Estimates for ideal, clean interfaces

## cubic InP(110) covered by hexagonal AgAlO2(10-10)
surrogate r2SCAN+rVV10 results
interfacial work of separation: 0.8 J/m2

## tetragonal ZnCN2(110) covered by tetragonal TaO2(100)
surrogate r2SCAN+rVV10 results
remark: this method failed a lab check: work of separation
interfacial work of separation: 1 J/m2

## cubic RbGeI3(110) covered by orthorhombic Pb2OClF(010)
surrogate r2SCAN+rVV10 results
interfacial work of separation: 0.2 J/m2

## tetragonal NbIr(100) covered by cubic Ti3AlC(110)
surrogate r2SCAN+rVV10 results
interfacial work of separation: 5.7 J/m2

## orthorhombic LaRh(010) covered by orthorhombic ScGe2(021)
surrogate r2SCAN+rVV10 results
interfacial work of separation: 2.3 J/m2

## orthorhombic Ag2BaSnSe4(010) covered by trigonal Ta2C(0001)
surrogate r2SCAN+rVV10 results
remark: this method failed a lab check: work of separation
interfacial work of separation: 2.5 J/m2

## hexagonal SrAgP(10-12) covered by rhombohedral Bi(0001)
surrogate r2SCAN+rVV10 results
remark: this method failed a lab check: work of separation
interfacial work of separation: 0.6 J/m2

## cubic MgAl2O4(110) covered by cubic YPt3(110)
surrogate r2SCAN+rVV10 results
remark: this method failed a lab check: work of separation
interfacial work of separation: 1.8 J/m2

## Sr(111)/BaO(001) (rock salt structure)
surrogate r2SCAN+rVV10 results
remark: this method failed a lab check: a work of adhesion's change between two substrates
interfacial work of separation: 0.7 J/m2

## cubic RuAl(100) covered by cubic V(110)
surrogate r2SCAN+rVV10 results
interfacial work of separation: 6.5 J/m2

## Pt3Sn(111)/NbC(001) (rock salt structure)
surrogate r2SCAN+rVV10 results
remark: this method has passed no lab check, and failed one on pairs that react
interfacial work of separation: 2.2 J/m2

## Pm-3m RuAl(100) on P63/mmc PtSb(10-11)
surrogate r2SCAN+rVV10 results
interfacial work of separation: 4.2 J/m2

## rhombohedral Bi(01-12) covered by orthorhombic MoP2(010)
surrogate r2SCAN+rVV10 results
interfacial work of separation: 0.7 J/m2

## tetragonal In(110) covered by cubic Ag(100)
surrogate r2SCAN+rVV10 results
interfacial work of separation: 1.7 J/m2

## orthorhombic MgB4(101) covered by cubic SrSe(100)
surrogate r2SCAN+rVV10 results
interfacial work of separation: 1.1 J/m2

## rhombohedral ScBO3(10-11) covered by cubic Fe(100)
surrogate r2SCAN+rVV10 results
remark: this method failed a lab check: work of separation
interfacial work of separation: 0.7 J/m2